Compound & Functional & Remark & Electron barrier [eV] \\
\hline
amorphous Al1O1.09N0.27 on Ge & ML-r2SCAN with hybrid band edges & a learned potential made the glass; this method failed a lab check & 2.4 \\
Si₀.₃Ti₀.₇O₂/GaSb stack & ML-r2SCAN with hybrid band edges & a learned potential made the glass; this method failed a lab check & 1.2 \\
amorphous Si0.8N0.2O1.9 on GaN & ML-r2SCAN with hybrid band edges & a learned potential made the glass; this method failed a lab check & 3.7 \\
amorphous Ca0.9Ge0.1O1.1 on 4H-SiC & ML-r2SCAN with hybrid band edges & a learned potential made the glass; this method failed a lab check & -0.5 \\
amorphous Ti0.8Zr0.2O2.4 on Ga2AsP & ML-r2SCAN with hybrid band edges & a learned potential made the glass; this method failed a lab check & 0.3 \\
Ga₀.₅Si₀.₅O₁.₂₇N₀.₃₂/GaN stack & ML-r2SCAN with hybrid band edges & a learned potential made the glass; this method failed a lab check & 1.8 \\
amorphous Zr0.9La0.1O1.95 on monolayer WS2 & ML-r2SCAN with hybrid band edges & a learned potential made the glass; this method failed a lab check & 1.8 \\
amorphous Sc0.9Si0.1O2.45 on 4H-SiC & ML-r2SCAN with hybrid band edges & a learned potential made the glass; this method failed a lab check & 1.0 \\
Si₀.₇Ca₀.₃O₁.₇/InAs stack & ML-r2SCAN with hybrid band edges & a learned potential made the glass; this method failed a lab check & 4.5 \\
AlN₀.₁₄O₁.₂₉/4H-SiC stack & ML-r2SCAN with hybrid band edges & a learned potential made the glass; this method failed a lab check & 0.8 \\
Sn₂Sm₂O₇/3C-SiC stack & ML-r2SCAN with hybrid band edges & a learned potential made the glass; this method failed a lab check; 4f levels left out & 0.5 \\
SmDyO₃/GaN stack & ML-r2SCAN with hybrid band edges & a learned potential made the glass; this method failed a lab check; 4f levels left out & 1.2 \\
Zr₀.₈Hf₀.₂O₁.₄₅N₀.₃₆/GaN stack & ML-r2SCAN with hybrid band edges & a learned potential made the glass; this method failed a lab check & 0.9 \\
NiO/AlGaAs₂ stack & ML-r2SCAN with hybrid band edges & a learned potential made the glass; this method failed a lab check & 1.0 \\
amorphous La0.6Zr0.4O1.7 on GaN & ML-r2SCAN with hybrid band edges & a learned potential made the glass; this method failed a lab check & 1.7 \\
HfN₀.₁₉O₁.₇₁/Ge stack & ML-r2SCAN with hybrid band edges & a learned potential made the glass; this method failed a lab check & 2.4 \\
amorphous Ba0.6Er0.4O1.2 on GaN & ML-r2SCAN with hybrid band edges & a learned potential made the glass; this method failed a lab check; 4f levels left out & 1.1 \\
amorphous B2Hf2O7 on InGaAs2 & ML-r2SCAN with hybrid band edges, after melting in r2SCAN & this method failed a lab check & 3.5 \\
amorphous Y0.8Al0.2O1.5 on AlGaAs2 & ML-r2SCAN with hybrid band edges & a learned potential made the glass; this method failed a lab check & 1.3 \\
Al₀.₈Hf₀.₂O₁.₅/4H-SiC stack & ML-r2SCAN with hybrid band edges & a learned potential made the glass; this method failed a lab check & 1.1 \\
amorphous Be0.9Zr0.1O1.1 on 3C-SiC & ML-r2SCAN with hybrid band edges & a learned potential made the glass; this method failed a lab check & 3.4 \\
amorphous B0.6Lu0.4O1.5 on 4H-SiC & ML-r2SCAN with hybrid band edges & a learned potential made the glass; this method failed a lab check & 1.7 \\
amorphous Al0.7Si0.3O1.65 on GaSb & ML-r2SCAN with hybrid band edges & a learned potential made the glass; this method failed a lab check & 2.9 \\
Si₀.₉Sr₀.₁O₁.₉/Si stack & ML-r2SCAN with hybrid band edges & a learned potential made the glass; this method failed a lab check & 2.7 \\
Zr₀.₇La₀.₃O₁.₈₅/single-layer MoS₂ stack & ML-r2SCAN with hybrid band edges & a learned potential made the glass; this method failed a lab check & 2.8 \\
Sc₀.₇Ga₀.₃O₁.₅/SiGe stack & ML-r2SCAN with hybrid band edges & a learned potential made the glass; this method failed a lab check & 1.6 \\
Be₀.₉In₀.₁O₁.₀₅/GaN stack & ML-r2SCAN with hybrid band edges & a learned potential made the glass; this method failed a lab check & 1.5 \\
Sr₀.₆Sm₀.₄O₁.₄/GaN stack & ML-r2SCAN with hybrid band edges & a learned potential made the glass; this method failed a lab check; 4f levels left out & 1.3 \\
Sc₀.₇Al₀.₃O₁.₅/Si stack & ML-r2SCAN with hybrid band edges & a learned potential made the glass; this method failed a lab check & 1.7 \\
amorphous La0.8Nd0.2O1.5 on GaN & ML-r2SCAN with hybrid band edges & a learned potential made the glass; this method failed a lab check; 4f levels left out & 1.6 \\
YMg₀.₁₉O₁.₇₁/single-layer WS₂ stack & ML-r2SCAN with hybrid band edges & a learned potential made the glass; this method failed a lab check & 3.1 \\
Ho₀.₈Si₀.₂O₁.₁₆N₀.₂₉/single-layer WSe₂ stack & ML-r2SCAN with hybrid band edges & a learned potential made the glass; this method failed a lab check; 4f levels left out & 2.4 \\